Machine-learning estimates, not calculations

Task: estimate the ML-r²SCAN+rVV10 result for hexagonal CaIn$_{2}$P$_{2}$(0001)/orthorhombic SrGd$_{2}$O$_{4}$(001).
Answer: work of separation 0.96 J/m²

Task: estimate the ML-r²SCAN+rVV10 result for P63/mmc MnAs(10-10) on Fdd2 Y3Ge5(001).
Answer: work of separation 1.54 J/m²

Task: estimate the ML-r²SCAN+rVV10 result for trigonal Sb$_{2}$Te(0001)/tetragonal Ti$_{5}$Te$_{4}$(110).
Answer: work of separation 0.41 J/m²

Q: What does ML-r²SCAN+rVV10 give for Pnma Pt3Ge2(100) on I41/a CaWO4(112) (remark: this method failed a lab check: work of separation)?
A: The work of separation is 0.79 J/m².

Task: estimate the ML-r²SCAN+rVV10 result for tetragonal Sn(110)/tetragonal SnO$_{2}$(110) (remark: this method failed a lab check: work of separation).
Answer: work of separation 1.27 J/m²

Q: What does ML-r²SCAN+rVV10 give for L12 CuAu$_{3}$(110)/cubic GaAs(110) (remark: this method failed a lab check: work of separation)?
A: The work of separation is 1.67 J/m².

Q: What does ML-r²SCAN+rVV10 give for fcc Au(100)/monoclinic Pt$_{3}$Si(110)?
A: The work of separation is 2.72 J/m².

Task: estimate the ML-r²SCAN+rVV10 result for hexagonal MoC(10$\bar{1}$0)/hexagonal Co(10$\bar{1}$0).
Answer: work of separation 4.87 J/m²

Q: What does ML-r²SCAN+rVV10 give for Pnma Pd3B(001) on F-43m GaP(100) (remark: this method failed a lab check: work of separation)?
A: The work of separation is 2.19 J/m².

Task: estimate the ML-r²SCAN+rVV10 result for trigonal Ni$_{2}$In$_{3}$(01$\bar{1}$1)/hexagonal MoS$_{2}$(0001) (remark: this method failed a lab check: work of separation).
Answer: work of separation 0.54 J/m²

Q: What does ML-r²SCAN+rVV10 give for bcc Ta(110)/rhombohedral Bi$_{2}$Se$_{3}$(0001) (remark: this method failed a lab check: work of separation)?
A: The work of separation is 2.81 J/m².

Task: estimate the ML-r²SCAN+rVV10 result for Pnma SrHfO3(101) on I4/mmm Ba2SnO4(001).
Answer: work of separation 2.61 J/m²

Task: estimate the ML-r²SCAN+rVV10 result for tetragonal Nb$_{4}$O$_{5}$(100)/trigonal CaZn$_{2}$As$_{2}$(10$\bar{1}$1) (remark: this method failed a lab check: work of separation).
Answer: work of separation 1.57 J/m²

Q: What does ML-r²SCAN+rVV10 give for C2/c GdNbO4(010) on I41/a SrMoO4(112)?
A: The work of separation is 1.05 J/m².

Q: What does ML-r²SCAN+rVV10 give for Fm-3m Ir(110) on I4/mmm Sr4P2O(001) (remark: this method failed a lab check: work of separation)?
A: The work of separation is 2.34 J/m².

Task: estimate the ML-r²SCAN+rVV10 result for TaN(10$\bar{1}$1) [P$\bar{6}$2m]/C15 HfMo$_{2}$(100).
Answer: work of separation 4.42 J/m²

Q: What does ML-r²SCAN+rVV10 give for Fm-3m InTe(100) on Pna21 BeSiN2(010) (remark: this method failed a lab check: work of separation)?
A: The work of separation is 0.71 J/m².

Q: What does ML-r²SCAN+rVV10 give for cubic HoTe(100)/orthorhombic SrNbO$_{3}$(010)?
A: The work of separation is 1.59 J/m².

Task: estimate the ML-r²SCAN+rVV10 result for fcc Au(110)/antifluorite K$_{2}$Te(111) (remark: this method failed a lab check: work of separation).
Answer: work of separation 0.77 J/m²

Task: estimate the ML-r²SCAN+rVV10 result for orthorhombic Pd$_{7}$Se$_{4}$(110)/monoclinic LaNbO$_{4}$(110) (remark: this method failed a lab check: work of separation).
Answer: work of separation 1.15 J/m²

Task: estimate the ML-r²SCAN+rVV10 result for orthorhombic ZrPtGe(001)/rhombohedral RbErS$_{2}$(0001) (remark: this method failed a lab check: work of separation).
Answer: work of separation 0.55 J/m²

Task: estimate the ML-r²SCAN+rVV10 result for orthorhombic GdAlO$_{3}$(001)/monoclinic Cu$_{2}$GeS$_{3}$(010).
Answer: work of separation 1.29 J/m²

Q: What does ML-r²SCAN+rVV10 give for Fm-3m ScSb(100) on P-62m Yb3Si5(10-11)?
A: The work of separation is 1.04 J/m².

Task: estimate the ML-r²SCAN+rVV10 result for TiSi$_{2}$(001) [Fddd]/δ-UO$_{3}$(110) (remark: this method failed a lab check: work of separation).
Answer: work of separation 1.93 J/m²

Q: What does ML-r²SCAN+rVV10 give for Fm-3m Rh(111) on Fm-3m RbI(110) (remark: this method failed a lab check: work of separation)?
A: The work of separation is 0.64 J/m².

Task: estimate the ML-r²SCAN+rVV10 result for monoclinic Pt$_{6}$Si$_{5}$(001)/hexagonal Ho(0001).
Answer: work of separation 4.26 J/m²

Q: What does ML-r²SCAN+rVV10 give for cubic V$_{3}$Ge(110)/orthorhombic Cu$_{2}$GeTe$_{3}$(010)?
A: The work of separation is 3.36 J/m².

Q: What does ML-r²SCAN+rVV10 give for B20 PdGa(110)/orthorhombic PbBi$_{2}$S$_{4}$(001) (remark: this method failed a lab check: work of separation)?
A: The work of separation is 1.34 J/m².

Task: estimate the ML-r²SCAN+rVV10 result for tetragonal NbPd$_{3}$(101)/orthorhombic SnS(100) (remark: this method failed a lab check: work of separation).
Answer: work of separation 2.79 J/m²

Task: estimate the ML-r²SCAN+rVV10 result for α-Pa(110)/cubic Cs$_{2}$GeF$_{6}$(111) (remark: this method failed a lab check: work of separation).
Answer: work of separation 1.23 J/m²

Task: estimate the ML-r²SCAN+rVV10 result for c-BN(110)/half-Heusler TmNiSb(110).
Answer: work of separation 1.43 J/m²

Q: What does ML-r²SCAN+rVV10 give for Pa-3 PdAs2(100) on Fm-3m InTe(110)?
A: The work of separation is 0.94 J/m².